Estimates, from a fitted model

ML-estimated C12 [GPa]
V₀.₄Ru₀.₆, 189
NdNi₂B₂N, 139
K₂O₉Pt₃Te, 81
Ir₀.₅₁Cr₀.₄₉O₂, 100
La₀.₁Eu₀.₉O, 46.0
YNi4.31Ga0.69, 107
YbVSi₃O₁₀, 51
PbMg₀.₄₉Bi₀.₅₁O₃, 79
Na₀.₉₅Cs₀.₀₅I, 8.5
Al₄Tl₂S₇, 17.7
Pb₃MgNb₁.₄Ta₀.₆O₉, 75
SrBr₁.₈Cl₀.₂, 16.1
Pb₂TiO₄, 36.9
Ge₀.₈Sn₀.₂, 36.2
YCa, 25.7
Ag₀.₉₉Au₀.₀₁, 92
CrNi19, 153
PdFe₂O₄, 148
caesium magnesium fluoride, 26.9
K₄Ba₃F₁₀, 21.6
Cs2ZnO2, 18.3
Cl₀.₅₅V₀.₄₅, 18.3
Be₅SiB₂, 54
AlNiF5, 35.0